Machine-learning estimates, not calculations

baddeleyite-type HfO$_2$, Al-vacancy pair ($\mathrm{Al_{Hf}}$–$\mathrm{Vac_{Hf}}$) by ML-predicted DFT-HSE06 (remark: shallow levels aren't counted) → transition level ε(3-/5-) measured from the VBM 2.46 eV